Throughout this document, values are a machine-learned model's estimates of what the named functional would produce, not calculations or measurements. Some random noise has been added.

In the case of one Si atom in place of a host In atom next to the V_Zn defect in crystalline InGaZnO4, with Ga and Zn ordered in rows (remark: all defects neutral), the pair binding energy from surrogate HSE06 is 2.8 eV.
Property: binding energy (separated minus paired, all defects neutral); system: the nearest-neighbour configuration of Ta on the Be sublattice and a vacant O site in BeO (P63mc); surrogate HSE06 value: 1.0 eV.
What does surrogate HSE06 give for the binding energy (neutral pair relative to its separate neutral parts, positive if bound) of the nearest-neighbour pair of the In_B substitutional defect and Cr at a site normally held by B in bulk hexagonal BN? 0.63 eV.
In surrogate HSE06, the complex binding energy (sum of the two neutral formation energies minus that of the neutral pair) associated with interstitial Ag immediately neighbouring the Cd_Zn substitutional defect in zinc-blende ZnS is 0.8 eV.
We consider a pair of adjacent defects in BAs (F-43m) comprising a single Ni atom replacing B and a single Nb atom replacing B, for which the surrogate HSE06 pair stabilization energy (energy saved by combining two neutral defects into a neutral complex) is about 1.70 eV.
Next is the first-neighbour pair formed by an extra N atom on the monolayer and substitutional Mg on the Te site in monolayer MoTe2, where surrogate HSE06 puts the pair binding energy (energy of the isolated neutral defects minus that of the neutral pair) at 2.8 eV.
The entry for cuprite Cu2O containing a single N atom replacing O and Br substituting for O as nearest neighbours records the surrogate HSE06 neutral-pair binding energy (positive when the pair is more stable than its separate neutral parts) as 1.8 eV.
For a system consisting of a single Mo interstitial immediately neighbouring an interstitial W atom in bulk hexagonal BN, the surrogate HSE06 defect binding energy (pair and separate parts all uncharged, positive means bound) is 1.3 eV.
